In place of calculations or measurements, all entries below give a machine-learned model's estimate of what the named method would yield. Some random noise has been added.

The Eb for neutral defects (positive = bound) that estimated DFT-HSE06 assigns to the Hf_i-O_Ge associate in Ge (germanium) is 3.0 eV.
The estimated DFT-HSE06 number for the binding energy (positive if they attract) (between neutral defects) of the vacancy-La pair ($\mathrm{Va_{Ge}}$–$\mathrm{La_{Si}}$) in zinc-blende SiGe (compositionally ordered alloy) is 3.19 eV.
For Ta on Si's site next to interstitial Zn in zinc-blende SiGe (F-43m, an ordered alloy), we find the estimated DFT-HSE06 complex binding energy (positive if bound) for neutral pair from neutral constituents to be 2.65 eV.
Checked the estimated DFT-HSE06 total binding energy (neutral cluster relative to all its separate neutral parts, positive if bound) for the vacancy-centred SnInV cluster in diamond-cubic Ge (Fd-3m) and got 1.49 eV.
